Ta$_2$Be$_3$Zn in R-3m, paired Zn-on-Be and Be-on-Zn antisites, charge: 0 by ML-r²SCAN -> energy cost of swapping two nearby atoms 0.34 eV
Ta$_4$TiB$_4$ in I4/m, paired Ti-on-Ta and Ta-on-Ti antisites, charge: 0 by ML-r²SCAN -> energy cost of swapping two nearby atoms 0.16 eV
InHg$_2$AlSe$_4$ in Pc, paired In-on-Hg and Hg-on-In antisites, charge: 0 by ML-r2SCAN+rVV10 -> energy cost of swapping two nearby atoms 0.16 eV
CrB-type ScGa, paired Ga-on-Sc and Sc-on-Ga antisites, charge: 0 by ML-r²SCAN -> energy cost of swapping two nearby atoms 4.03 eV
Ca$_2$Ga$_3$ in Immm, paired Ga-on-Ca and Ca-on-Ga antisites, charge: 0 by ML-r²SCAN -> energy cost of swapping two nearby atoms 2.70 eV
C$_8$H$_{16}$CuIN$_2$ in C222$_1$, paired C-on-N and N-on-C antisites, charge: 0 by ML-r2SCAN+rVV10 -> energy cost of swapping two nearby atoms 0.67 eV
Sc$_2$CoIn in P4/mmm, paired Co-on-In and In-on-Co antisites, charge: 0 by ML-r²SCAN -> energy cost of swapping two nearby atoms 1.21 eV
ZrWSi in Pnma, paired W-on-Zr and Zr-on-W antisites, charge: 0 by ML-r²SCAN -> energy cost of swapping two nearby atoms 2.03 eV
Mg4P6ON12 in I-43m, N and O on each other's sites, charge: 0 by ML-r²SCAN -> energy cost of swapping two nearby atoms 1.10 eV
Nb$_3$Ta in Pm-3n, paired Nb-on-Ta and Ta-on-Nb antisites, charge: 0 by ML-r²SCAN -> energy cost of swapping two nearby atoms -0.02 eV
NaAl$_4$CdGa$_3$P$_8$ in I-42m, paired Al-on-Na and Na-on-Al antisites, charge: 0 by ML-r²SCAN -> energy cost of swapping two nearby atoms 1.53 eV
BaBiO$_4$ in C2/c, paired Bi-on-Ba and Ba-on-Bi antisites, charge: 0 by ML-r²SCAN -> energy cost of swapping two nearby atoms 2.98 eV
Na$_2$ZnSnO$_4$ in Pc, paired O-on-Na and Na-on-O antisites, charge: 0 by ML-r²SCAN -> energy cost of swapping two nearby atoms 4.68 eV
Ba$_4$AcNb$_2$GaO$_{12}$ in P-1, paired Ga-on-Nb and Nb-on-Ga antisites, charge: 0 by ML-r²SCAN -> energy cost of swapping two nearby atoms 0.51 eV
Al2CN in Pm, Al and C on each other's sites, charge: 0 by ML-r²SCAN -> energy cost of swapping two nearby atoms 4.11 eV
YMnTeO$_6$ in P-31c, paired Mn-on-Te and Te-on-Mn antisites, charge: 0 by ML-r2SCAN+U -> energy cost of swapping two nearby atoms 1.62 eV